Estimated by a model fitted to DFT

Calculations on the ZnAl2Te4 (100)/BaZrN2 (001) interface with ML-predicted r2SCAN+rVV10 yield a work of separation per unit area of 0.5 J/m^2.
Calculations on Sb(0001) on NbO(110) (niobium monoxide structure) with ML-predicted r2SCAN+rVV10 (remark: this method has passed no lab check, and failed one on pairs that react) yield an interface separation energy of 1.8 J/m^2.
With ML-predicted r2SCAN+rVV10, we obtain for the Ba2In2O5 (100)/BaCeO3 (001) interface a work of separation per unit area of 2 J/m^2.
Calculations on the hexagonal NbN (10-10)/InS (010) interface with ML-predicted r2SCAN+rVV10 (remark: this method failed a lab check: work of separation) yield a work of separation per unit area of 0.7 J/m^2.
With ML-predicted r2SCAN+rVV10, we obtain for the TaSi2 (0001)/Cr (111) interface a work of separation per unit area of 3.9 J/m^2.
With ML-predicted r2SCAN+rVV10, we obtain for Fm-3m PmPo(100) on P42/mnm IrO2(100) a work of separation per unit area of 3 J/m^2.
With ML-predicted r2SCAN+rVV10, we obtain for Al3Sc (111) in contact with TaN-terminated Ta2N (−12−11) (remark: this method has passed no lab check, and failed one on pairs that react) an interface separation energy of 3.1 J/m^2.
With ML-predicted r2SCAN+rVV10, we obtain for the LuMg (110)/YB6 (110) interface a work of separation per unit area of 3.5 J/m^2.
Calculations on Ir (001) in contact with C-terminated W2C (110) with ML-predicted r2SCAN+rVV10 (remark: this method has passed no lab check, and failed one on pairs that react) yield an interface separation energy of 4.5 J/m^2.
With ML-predicted r2SCAN+rVV10, we obtain for the MoP (10-11)/ZrMo2 (110) interface a work of separation per unit area of 4.5 J/m^2.
Calculations on Hf (0001) in contact with LaAlO3 (11−20) with ML-predicted r2SCAN+rVV10 (remark: this method failed a lab check: a work of adhesion's change between two substrates) yield an interface separation energy of 2.3 J/m^2.
With ML-predicted r2SCAN+rVV10, we obtain for P63/mmc Mg(0001) on Fm-3m YH2(111) a work of separation per unit area of 1.1 J/m^2.
Calculations on the SiTe2 (0001)/HfSi (001) interface with ML-predicted r2SCAN+rVV10 yield a work of separation per unit area of 1.8 J/m^2.
With ML-predicted r2SCAN+rVV10, we obtain for the ThN (100)/HfS2 (0001) interface (remark: this method failed a lab check: work of separation) a work of separation per unit area of 1.6 J/m^2.
With ML-predicted r2SCAN+rVV10, we obtain for R-3m NaInSe2(11-20) on F-43m Li2AgSb(110) a work of separation per unit area of 0.8 J/m^2.
With ML-predicted r2SCAN+rVV10, we obtain for the Ni3Si (111)/TiGe2 (010) interface a work of separation per unit area of 3.2 J/m^2.
Calculations on the PbBrF (001)/CdTe (100) interface with ML-predicted r2SCAN+rVV10 yield a work of separation per unit area of 0.2 J/m^2.
With ML-predicted r2SCAN+rVV10, we obtain for the PaAs2 (001)/Ir (110) interface a work of separation per unit area of 3.8 J/m^2.
Calculations on the KErS2 (0001)/CaSO4 (100) interface with ML-predicted r2SCAN+rVV10 yield a work of separation per unit area of 0.3 J/m^2.
With ML-predicted r2SCAN+rVV10, we obtain for P63/mmc Co(10-10) on Im-3m Na(111) a work of separation per unit area of 1.6 J/m^2.
Calculations on the Mo2N (001)/Ni3P (100) interface with ML-predicted r2SCAN+rVV10 yield a work of separation per unit area of 3.8 J/m^2.
With ML-predicted r2SCAN+rVV10, we obtain for Pm-3m Pd3Sn(100) on Pm-3m K3OI(100) (remark: this method failed a lab check: work of separation) a work of separation per unit area of 1.2 J/m^2.
With ML-predicted r2SCAN+rVV10, we obtain for V (110) in contact with NbN (001) (remark: this method has passed no lab check, and failed one on pairs that react) an interface separation energy of 3.7 J/m^2.
With ML-predicted r2SCAN+rVV10, we obtain for the Cu3Al (100)/ScB12 (111) interface a work of separation per unit area of 4.2 J/m^2.